Values estimated by a neural network for real and hypothetical materials (not first-principles results)

Al4TiC3 [P63/mmc], (10-11) surface | an ML model of the study of adsorption in HSE06+D4 (starting from r2SCAN's structures) | HSE06-D4 Ead of H: -1.05 eV
Ba3Cd2In3 [Cmcm], (001) surface | ML-r2SCAN+rVV10 | work function φ: 2.83 eV
N-terminated diamond(100)–IrSn2 interface | ML-r2SCAN | interfacial energy per unit area (γ_int): 3.94 J m-2
Ca9O9(O3)(O2)4 [Cm] | ML-r2SCAN | G: 37.6 GPa
ML PtS2/Bi(0001) | ML-r2SCAN+rVV10 | work of separation without relaxation: 0.33 J m-2
PdAl5 [P-62m], (10-11) surface | ML-r2SCAN | specific surface energy: 0.99 J m-2
P41212 SiO2(001) on F-43m ZnS(110) | ML-r2SCAN+rVV10 (remark: this method failed a lab check) | ideal work of separation: 1.21 J m-2
Zn7Te2Pd15Au56 [Fm-3m] | ML-r2SCAN | Drude plasma frequency: 4.58 eV
La12Ta5Ag6N7 [R-3m], (La_Ag + Ag_La) defect complex, charge: 0 | ML-r2SCAN | defect formation energy E_form of a closely spaced antisite pair: 2.29 eV
YMnZn [Pnma] | ML-PBEsol | ρ(300 K): 111 μΩ-cm
ordered Mg0.75Zn0.25S [I-42m], missing magnesium atom (VMg), growth conditions giving the lowest defect formation energy | ML-r2SCAN+rVV10 with HSE06 band edges (remark: further charges may be stable) | defect formation enthalpy with the Fermi energy at midgap: 1.87 eV
Im-3m Nb(110) on Pnma Ca3SiO(100) | ML-r2SCAN+rVV10 with HSE06 band edges (remark: this method failed a lab check) | n-type Schottky barrier: 0.60 eV
Cs4K2Hf3O9 [Pnma] | an ML model of an optimally tuned hybrid with spin-orbit coupling | estimated VBM–CBM gap: 6.44 eV
KAl5S8 [C2/m] | ML-r2SCAN | electron effective mass m*: 0.66 mₑ
La2PdPtSi4 [I-4m2] | ML-r2SCAN | formation energy: -0.99 eV atom⁻¹
BaSiAs2 [I-42d] | ML-HSEsol | low-frequency dielectric constant: 17.0
C18H32CdCl6O8 [C2], missing oxygen atom (VO) | ML-HSE06 (remark: further charges may be stable) | charge-state transition level (0/+) referenced to the VBM: 1.15 eV
V2C [P6_3/mmc], (10-13) surface | ML-r2SCAN | work function φ: 4.12 eV
Bi(0001)/CaO(110) interface | ML-r2SCAN+rVV10 with HSE06 band edges | n-type Schottky barrier: 2.31 eV
MgBeCu2SiTe5 [Pc] | ML-r2SCAN+rVV10 | G: 24.5 GPa
Ti3NiZn2 [Cc], (010) surface | ML-r2SCAN+rVV10 | specific surface energy: 2.12 J m-2
ZrSi2 [Cmcm], interstitial silicon (Si_i) diffusion, path: the easiest | ML-r2SCAN on a learned potential's paths | migration energy: 0.83 eV
Hf4MoIn3 [P4/mmm] | ML-r2SCAN | Drude plasma frequency: 3.47 eV
CsNaBe2F6 [C2/c] | ML-HSE06 | estimated VBM–CBM gap: 9.52 eV